Rough figures, taken from calculations and perturbed at random

Hf0.5Zr0.5O2 in hafnia's polar orthorhombic form, with Hf and Zr in alternate (001) planes, complex of one Ti atom in place of a host Hf atom and a single Ga atom replacing Hf at nearest-neighbour separation by approximate HSE06 (remark: the host may rearrange around Ga_Hf–Ti_Hf(+1); the host may rearrange around Ga_Hf–Ti_Hf(+2)) → +2/+1 thermodynamic level (from VBM) -0.14 eV
alpha-quartz SiO2 (space group P3221), O_i defect and the Ge_Si substitutional defect on neighbouring sites by approximate HSE06 → E_C − ε(-1/-2) 3.28 eV
monoclinic HfO2, C-on-O substitution and a single W atom replacing Hf side by side by approximate HSE06 (remark: C_O–W_Hf can rearrange into a lower defect) → -1/-2 ionization level above the VBM 5.45 eV
Y3Al5O12 (space group Ia-3d), diffusing Sn interstitials in the +2 charge state, garnet by approximate r2SCAN → migration barrier (in all three dimensions) 1.01 eV
LaAlO3 (space group R-3c), interstitial Ga atoms in charge state +1, rhombohedral by approximate r2SCAN → energy barrier for diffusion (excluding formation) (in all three dimensions) 1.25 eV
wurtzite BeO, vacancy-mediated S_O (V_O partner) with charge +2 by approximate r2SCAN → hopping barrier for long-range diffusion (within the (0 0 1) plane) 2.21 eV
2H-WSe2 (space group P63/mmc), nearest-neighbour pair of a single Ta atom replacing W and a single Cl atom replacing Se by approximate HSE06 → binding energy at E_F = the conduction band's bottom 0.68 eV
α-Al2O3, Y at a site normally held by Al as a nearest neighbour of the C-on-O substitution by approximate HSE06 → stabilization energy of the pair in C_O(0) + Y_Al(0) → C_O–Y_Al(0) -0.02 eV
wurtzite GaN (space group P63mc), As_N substitution paired with boron replacing a gallium atom by approximate HSE06 (remark: As_N–B_Ga(+4) may not be converged) → transition level above valence band (+4/+2) 0.01 eV
Ru (space group P63/mmc), Zr_Ru–V_Ru complex, hcp by approximate r2SCAN → migration enthalpy (in all three dimensions) 2.56 eV
wurtzite AlN, complex of a single Sc atom replacing Al and Be occupying one Al site at nearest-neighbour separation by approximate HSE06 → transition level above valence band (+1/0) 0.19 eV
fcc Pt, Cr on Pt moving with a neighbouring V_Pt by approximate r2SCAN (remark: In r2SCAN the guest polarises the host, so that the supercell has 14 Bohr magnetons at the lowest form, and 8 at the saddle) → migration barrier (in all three dimensions) 1.28 eV
diamond cubic Si (space group Fd-3m), Se_Si substitution paired with the Si vacancy by approximate HSE06 → defect-pair binding energy for Se_Si(0) + v_Si(-1) → Se_Si–v_Si(-1) 2.37 eV
cubic GaAs, first-neighbour pair formed by Si at a site normally held by Ga and the H_i defect by approximate HSE06 → neutral complex dissociation energy 2.1 eV
β-Ga2O3, Ca on the Ga sublattice with a vacancy left by a missing O atom as its nearest neighbour by approximate HSE06 → binding energy (positive if they attract) (Fermi level at the conduction band's bottom) 0.17 eV
cubic BN, C_N-Mg_B complex by approximate HSE06 → fixed-charge binding energy (q = +1) 1.46 eV
rutile GeO2 (space group P42/mnm), first-neighbour pair formed by an extra H atom between lattice sites and the V_Ge defect by approximate HSE06 (remark: the host may rearrange around v_Ge–H_i(0); v_Ge–H_i can rearrange into a lower defect; the host may rearrange around v_Ge(-1); v_Ge can rearrange into a lower defect) → fixed-charge binding energy for v_Ge(-1) + H_i(+1) → v_Ge–H_i(0) 2.31 eV
InGaZnO4, Mn interstitial in the +2 charge state, ordered crystalline, unpaired electrons: 5 by approximate r2SCAN (remark: In r2SCAN a form with the displaced host atom further from the guest, or the host further rearranged, lies up to 0.4 eV below the lowest compact form) → diffusion barrier (along [0 1 0]) 0.6 eV
MgO (space group Fm-3m), B interstitial with charge -1, rock-salt, unpaired electrons: 2 by approximate r2SCAN → rate-limiting migration barrier (in all three dimensions) 2.73 eV
tetragonal SrTiO3, single Al atom replacing Ti in the first coordination shell of the La-on-Sr substitution by approximate HSE06 (remark: sensitive to the host's soft mode; the perfect host can distort, which the reference lacks) → +2/0 level relative to the VBM 0.7 eV
zircon-type ZrSiO4, F_O-F_O pair by approximate HSE06 (remark: F_O–F_O(0) has rearranged away from the named sites; the host may rearrange around F_O–F_O(0)) → +2/0 ionization level above the VBM 4.63 eV
4H-SiC (space group P63mc), S on C's site next to Sc on Si's site by approximate HSE06 → complex binding energy, S_C(+2) + Sc_Si(-1) → S_C–Sc_Si(+1) 1.64 eV
anatase TiO2, O vacancy beside Nb in place of one Ti atom by approximate HSE06 → binding energy of the neutral pair -0.04 eV
zinc-blende GaP, Mg on Ga's site next to Te on P's site by approximate HSE06 → binding energy when E_F lies at the valence band's top 0.52 eV
β-Si3N4 (space group P63/m), Al substituting for Si immediately neighbouring Al occupying one Si site by approximate HSE06 → charge-neutral pair binding energy 0.16 eV
zinc-blende InP (space group F-43m), P_In-Se_P complex by approximate HSE06 → binding energy of the complex formed via P_In(+1) + Se_P(+1) → P_In–Se_P(+2) -0.21 eV
bixbyite Sc2O3, nearest-neighbor pair of a Sc vacancy and Si replacing a Sc atom by approximate HSE06 (remark: the host may rearrange around Si_Sc–v_Sc(+3); the host may rearrange around Si_Sc–v_Sc(+2)) → E(+3/+2) − E_VBM 0.82 eV
In2O3 (space group Ia-3), F on the O site paired with a O vacancy in the +3 charge state, bixbyite by approximate HSE06 (remark: The guest and the vacancy have formal charges of one sign, so they may repel, and be kept together only by the definition) → diffusion barrier (in all three dimensions) 0.91 eV
hafnon, HfSiO4, Si_Hf-Si_Hf pair by approximate HSE06 → binding energy of the pair in charge state +1 1.43 eV
2H-WS2 (space group P63/mmc), Ta_W-H_i complex by approximate HSE06 → binding energy (positive if they attract) (between neutral defects) 1.85 eV
wurtzite ZnO (space group P63mc), nearest-neighbour pair of one Mg atom in place of a host Zn atom and the N-on-O substitution by approximate HSE06 → transition level above valence band (0/-1) 2.05 eV
zinc-blende AlAs, Si interstitial in charge state +2 by approximate r2SCAN (remark: At the highest saddle the closed shell isn't the lowest electronic state) → kinetic barrier to long-range diffusion (in all three dimensions) 1.11 eV